Estimated by a model fitted to DFT

1. MgAu(111) grown on Co2MnSi(110): estimated r2SCAN+rVV10 interfacial work of separation 2.45 J/m2
2. Pm-3m TiRu(100) on P63/mmc V2AlC(0001): estimated r2SCAN+rVV10 interfacial work of separation 5.31 J/m2
3. V2AlC(0001) grown on ZnCN2(110): estimated r2SCAN+rVV10 (remark: this method failed a lab check: work of separation) interfacial work of separation 2.2 J/m2
4. ScNbO4(010) grown on CuBS2(101): estimated r2SCAN+rVV10 interfacial work of separation 0.86 J/m2